Surrogate-model predictions

compound & space group & system & functional & remark & result \\
\hline
molybdenite (molybdenum disulphide) & P6$_{3}$/mmc & (Ca$_{\mathrm{Mo}}$ + S$_{\mathrm{Mo}}$) complex & surrogate hybrid DFT (HSE06) & - & binding energy (positive if they attract) (Ca_Mo(-2) + S_Mo(0) → Ca_Mo–S_Mo(-2)) 0.78 eV \\
IGZO (InGaZnO$_{4}$) & P2/m & (Mg$_{\mathrm{Zn}}$ + Fe$_{\mathrm{i}}$) complex, an ordered alloy & ML-predicted hybrid DFT (HSE06) & - & binding energy (positive if they attract) (Mg_Zn(0) + Fe_i(+1) → Mg_Zn–Fe_i(+1)) 0.01 eV \\
wurtzite zinc oxide & P6$_{3}$mc & (V$_{\mathrm{O}}$ + Mn$_{\mathrm{i}}$) complex & ML-hybrid DFT (HSE06) & - & binding energy (positive if they attract) (v_O(+2) + Mn_i(+2) → v_O–Mn_i(+4)) -1.23 eV \\
monoclinic ZrO2 & P21/c & B on Zr's site next to F on O's site & ML-hybrid DFT (HSE06) & shallow levels aren't counted & transition level above valence band (+2/+1) 0.57 eV \\
wurtzite GaN & P63mc & C on Ga's site next to Y on Ga's site & ML-hybrid DFT (HSE06) & shallow levels aren't counted & transition level above valence band (+1/0) 3.04 eV \\
rhombohedral perovskite LAO & - & (As$_{\mathrm{Al}}$ + Ca$_{\mathrm{La}}$) complex & ML-predicted hybrid DFT (HSE06) & - & binding energy (positive if they attract) (As_Al(-2) + Ca_La(-1) → As_Al–Ca_La(-3)) -0.17 eV \\
germanium-I & - & (Pd$_{\mathrm{Ge}}$ + N$_{\mathrm{i}}$) complex & surrogate hybrid DFT (HSE06) & - & binding energy (positive if they attract) (between neutral defects) 1.19 eV \\
α-Al2O3 & R-3c & Fe on Al's site next to Mg on Al's site & ML-predicted hybrid DFT (HSE06) & shallow levels aren't counted & transition level below conduction band (+2/+1) 7.95 eV \\
alpha-quartz germania & - & (Hf$_{\mathrm{Ge}}$ + Zn$_{\mathrm{Ge}}$) complex & ML-predicted hybrid DFT (HSE06) & - & binding energy (positive if they attract) (Hf_Ge(0) + Zn_Ge(+1) → Hf_Ge–Zn_Ge(+1)) 0.67 eV \\
4H-silicon carbide & - & (B$_{\mathrm{C}}$ + N$_{\mathrm{Si}}$) complex & estimated hybrid DFT (HSE06) & - & binding energy (positive if they attract) (Fermi level at mid-gap) 2.05 eV \\
w-aluminum nitride & - & (Ga$_{\mathrm{Al}}$ + Lu$_{\mathrm{Al}}$) complex & estimated hybrid DFT (HSE06) & shallow levels aren't counted & transition level below conduction band (+1/0) 5.55 eV \\
monoclinic HfO2 & P21/c & As on Hf's site next to C on O's site & ML-predicted hybrid DFT (HSE06) & - & binding energy (positive if they attract) (between neutral defects) 3.18 eV \\